# ML estimates (not calculations)

With ML-r2SCAN+rVV10, we obtain for BaZrO₃(110) on top of Mg₂Sn(111) (remark: this method failed a lab check) an interfacial work of separation of 1.01 J m-2. With ML-r2SCAN+rVV10, we obtain for Li₃Sb(111) on top of Bi₂S₃(100) (remark: this method failed a lab check) an interfacial work of separation of 0.65 J m-2. With ML-r2SCAN+rVV10, we obtain for Pd(111) on top of hexagonal MoS₂(0001) (remark: this method failed a lab check) an interfacial work of separation of 1.37 J m-2. Calculations on ThO₂(111) on top of As₂Te₃(100) with ML-r2SCAN+rVV10 (remark: this method failed a lab check) yield an interfacial work of separation of 0.33 J m-2.